Estimated by a model fitted to DFT

Formula; Space group; Case; Theory; Result
monoclinic HfO2; P21/c; defect pair of Hf-site Nb and Hf-site W; ML-estimated hybrid DFT (HSE06); complex binding energy (Nb_Hf^{1+} + W_Hf^{1+} ⇌ (Nb_Hf-W_Hf)^{2+}, isolated defects minus complex) -0.11 eV
4H-SiC; -; defect pair of C-site Mg and a Li interstitial; ML-estimated hybrid DFT (HSE06); complex binding energy (EF at midgap, isolated defects minus complex) 1.55 eV